Task: estimate the ML-r2SCAN shifted to the HSE06 gap result for Bi3Zn2N3O14 (R-3m).
Answer: estimated absorption onset relative to the band gap 0.278 eV